# A fitted model's guesses for known or invented materials

Task: estimate the ML-r²SCAN result for the vanadium–tantalum anti-site defect pair in Li3ErTaVO8 in C2/c (charge: 0).
Answer: energy cost of swapping two nearby atoms 0.94 eV

Q: What does ML-r2SCAN+rVV10 give for the lutetium–yttrium anti-site defect pair in Lu6Y4Te15 in R-3c (charge: 0)?
A: The energy cost of swapping two nearby atoms is 0.01 eV.

Task: estimate the ML-r²SCAN result for Zn and Al on each other's sites in Ca6ZnAl2 in Immm (charge: 0).
Answer: energy cost of swapping two nearby atoms 0.08 eV

Task: estimate the ML-r²SCAN result for the palladium–zirconium anti-site defect pair in Zr6RhPd2 in P-62m (charge: 0).
Answer: energy cost of swapping two nearby atoms 1.23 eV